Surrogate-model predictions.

Sr2FeMoO6 (strontium ferromolybdate) (I4/m, tetragonal), point defect V_O×, in the oxygen-rich limit by ML-r²SCAN → formation energy 4.6 eV
ZnO (zinc(II) oxide) (Pnnm, orthorhombic), point defect V_Zn×, in the zinc-rich limit by ML-r²SCAN → formation energy 5.8 eV
GaMn5B2 (I4/mcm, tetragonal), point defect V_B×, in the boron-rich limit by ML-r²SCAN → formation energy 1.8 eV
SnAlAgTe4 (I-4, tetragonal), point defect V_Te×, in the tellurium-rich limit by ML-r²SCAN → formation energy 1.6 eV
GaMnBiO5 (P-1, triclinic), point defect V_O×, in the oxygen-rich limit by ML-r²SCAN → formation energy 2.6 eV
Zn3Ta3NdO12 (P21/c, monoclinic), point defect V_Ta×, in the tantalum-rich limit by ML-r²SCAN → formation energy 15.8 eV
AlYS3 (Ama2, orthorhombic), point defect V_S×, in the sulfur-rich limit by ML-r2SCAN+rVV10 → formation energy 4.0 eV
AgScS2 (P21/m), neutral Ag vacancy, Ag-rich by ML-r²SCAN → formation energy 0.7 eV
Ga4AsTe3 (I4/mmm, tetragonal), point defect V_Ga×, in the gallium-rich limit by ML-r2SCAN+rVV10 → formation energy -0.1 eV
Ca4GeSi (R-3m, rhombohedral), point defect V_Ca×, in the calcium-rich limit by ML-r²SCAN → formation energy 2.4 eV
CrBa3O5 (Aea2, orthorhombic), point defect V_Ba×, in the barium-rich limit by ML-r²SCAN → formation energy 4.4 eV
Ta2SmN4 (Cmcm, orthorhombic), point defect V_N×, in the nitrogen-rich limit by ML-r²SCAN → formation energy 3.2 eV
VCa2O6 (P42/mnm, tetragonal), point defect Vac_O×, in the oxygen-rich limit by ML-r²SCAN → formation energy -0.5 eV
Hf7Ca2O16 (R-3, rhombohedral), point defect V_Hf×, in the hafnium-rich limit by ML-r²SCAN → formation energy 15.2 eV
NiZr7Te14 (P-3), neutral Te vacancy, Te-rich by ML-r²SCAN → formation energy 2.7 eV
In2Ti4N (I41/amd, tetragonal), point defect V_In×, in the indium-rich limit by ML-r²SCAN → formation energy 2.3 eV
SnMg2SiN4 (Pc, monoclinic), point defect V_N×, in the nitrogen-rich limit by ML-r²SCAN → formation energy 3.3 eV
Sr35GeAs14S16 (P2/m, monoclinic), point defect V_As×, in the arsenic-rich limit by ML-r²SCAN → formation energy 2.4 eV
Ga3PtCa2 (Cm, monoclinic), point defect V_Ca×, in the calcium-rich limit by ML-r²SCAN → formation energy 2.5 eV
Ru3Nd2CaSi9 (P-3m1, trigonal), point defect V_Ca×, in the calcium-rich limit by ML-r²SCAN → formation energy 3.4 eV
Bi2GeS4 (R-3m), neutral S vacancy, S-rich by ML-HSE06+D3 → formation energy 1.7 eV
Ta2TiO7 (P21/c, monoclinic), point defect V_O×, in the oxygen-rich limit by ML-r²SCAN → formation energy 5.5 eV
ZnAuTe (P213, cubic), point defect V_Te×, in the tellurium-rich limit by ML-r2SCAN+rVV10 → formation energy 1.4 eV
CrFe3Zn2O8 (R-3m, rhombohedral), point defect V_O×, in the oxygen-rich limit by ML-r2SCAN+U → formation energy 4.7 eV